Estimated by a model fitted to DFT

BN [P63/mmc], Au atom at an interstitial site in charge state 0, hexagonal | ML-predicted HSE06 | hopping barrier for long-range diffusion: 0.19 eV
CaF2 [Fm-3m], interstitial Zr atoms carrying total charge +2, fluorite-type | ML-estimated r2SCAN | kinetic barrier to long-range diffusion: 2.12 eV
GaSb [F-43m], B substituting Ga and migrating via a Ga vacancy in charge state 0, zinc-blende | ML-predicted HSE06 | migration barrier: 2.28 eV
bixbyite Sc2O3, mobile interstitial Pd, q = +1 | surrogate r2SCAN | migration energy: 1.28 eV
TiO2 [I41/amd], tantalum migration by the interstitial mechanism, anatase, charge +2 | surrogate r2SCAN | diffusion barrier: 1.63 eV
Ta [Im-3m], P migration by the vacancy mechanism, bcc, on Ta's site, paired with a vacancy of Ta | surrogate r2SCAN | migration barrier: 1.23 eV
rhombohedral YOF, interstitially diffusing C in the +2 charge state | surrogate r2SCAN | migration enthalpy: 1.19 eV
Al2O3 [C2/m], +3 state of P_i, θ-phase | ML-r2SCAN | rate-limiting migration barrier: 1.84 eV
zircon-type ZrSiO4 [I4_1/amd], interstitial vanadium diffusion, 3+ charge state | estimated HSE | migration barrier: 0.73 eV
zinc-blende ZnSe, interstitial Ta in charge state +1 | ML-estimated r2SCAN | long-range migration barrier: 1.16 eV
ZrO2, +4 state of interstitial C, tetragonal | ML-estimated r2SCAN | migration barrier: 1.47 eV
W [Im-3m], beryllium migration by the vacancy mechanism, bcc, on W's site, paired with a vacancy of W | ML-r2SCAN | kinetic barrier to long-range diffusion: 1.74 eV
InGaAs2 [P-4m2], interstitial W [0], ordered zinc-blende | estimated HSE06 | activation energy for migration: 0.87 eV
ZnTe [F-43m], N migration by the interstitial mechanism, zinc-blende, charge -3 | ML-estimated r2SCAN | migration energy: 1.49 eV
bcc Mo, vacancy-mediated Ca_Mo (V_Mo partner) | estimated r2SCAN | migration barrier: 1.66 eV
HfO2 [Pca21], indium hopping via vacancies, polar orthorhombic, on Hf's site, paired with a vacancy of Hf, charge -5 | ML-estimated r2SCAN | long-range migration barrier: 2.35 eV
TiC, S_C + V_C complex, rock-salt | ML-r2SCAN | diffusion barrier: 4.48 eV
LaAlO3, +2 state of diffusing Ca interstitials, rhombohedral | ML-predicted r2SCAN | energy barrier for diffusion (excluding formation): 1.49 eV
wurtzite BeO, Br interstitial in charge state +3 | ML-estimated r2SCAN | rate-limiting migration barrier: 2.53 eV
LiTaO3, interstitial Mn in the 0 charge state, rhombohedral | ML-r2SCAN | kinetic barrier to long-range diffusion: 0.77 eV
La2O3 [P-3m1], S migration by the interstitial mechanism, hexagonal, charge 0 | surrogate r2SCAN | migration barrier: 0.89 eV
CdTe, vacancy-assisted I on Te sites (with V_Te) [+2], zinc-blende | estimated r2SCAN | hopping barrier for long-range diffusion: 1.61 eV
WC-type TaN, Mn_N with a neighbouring V_N | ML-r2SCAN | migration enthalpy: 4.76 eV
GeO2 [P3121], interstitial Fe in the +1 charge state, α-quartz | surrogate r2SCAN | rate-limiting migration barrier: 0.21 eV